According to ML-DFT-r2SCAN, amorphous Al0.64P0.2Ta0.16O1.86 (remark: a learned potential made the glass) has a static relative permittivity of 8.0.
According to ML-DFT-r2SCAN, Hf2ZrSc5Al10Ir18 [C222] has a ΔEf of -1.09 eV per atom.
According to ML-HSE06 + SOC, the AlAsP (P content 62.5%)/Al0.25Ga0.75As0.8125Sb0.1875 heterojunction grown on GaAs(001) (remark: this method failed a lab check) has a VBM of AlAs0.375P0.625 relative to Al0.25Ga0.75As0.8125Sb0.1875 of -0.97 eV.
According to ML-r²SCAN+U, Mg2Sr3As5S20 [P4/nmm] has a G-modulus of 11.1 GPa.